ML estimates for possibly hypothetical materials

ML-r2SCAN meta-GGA gives Sc$_{3}$MoN$_{4}$ (Pm$\bar{3}$m) a formation energy of -1.8 eV/atom.
ML-r2SCAN meta-GGA predicts that amorphous 84.4SiO$_{2}$-10.4Y$_{2}$O$_{3}$-5.2La$_{2}$O$_{3}$ (mol%) (remark: a learned potential made the glass) has an estimated gap with tail states of 4.6 eV.